According to ML-HSE06, Te on O's site in Co2O3 (space group P21/m) (remark: further charges may be stable) has a (+/0) defect level above the top of the valence band of 1.4 eV.
At the ML-r²SCAN level, Ba6TiNb4O18 (space group R-3m) shows a shear elastic modulus of 63 GPa.
At the ML-r2SCAN+rVV10 level, paired Gd-on-Tl and Tl-on-Gd antisites in TlGdS2 (space group R-3m) (charge: 0) shows a close anti-site pair energy of 2.0 eV.
According to ML-HSE06, a (111)-oriented yttrium phosphate surface (space group P2_1/c) (from the bulk band edges) has an ionisation energy of 8.8 eV.
At the ML-r²SCAN level, a (10-3)-oriented TiW3C4 surface (space group Pm) shows a specific surface energy of 2.7 J/m^2.
According to ML-r2SCAN with HSE06's shift, amorphous Ta49In33La18 oxide (remark: a learned potential made the glass; this method failed a lab check) has an estimated optical band gap (Tauc) of 4.6 eV.
According to ML-TASK, ordered YGa1.5In1.5B4O12 (space group P1) has an estimated band gap E_g of 5.6 eV.
According to ML-r2SCAN+rVV10, BaLi2V4Sn2S12 (space group P1) (at T = 300 K) has a monoisotopic lattice thermal conductivity of 1.3 W/(m·K).